Machine-learning estimates, not calculations

Crystal & Case & Method & Energy released by the reaction Hf_In(+1) + v_In(-3) → Hf_In–v_In(-2) [eV] \\
\hline
bixbyite In2O3 & single In vacancy as a nearest neighbour of the Hf-on-In substitution & estimated HSE06 & 1.51 \\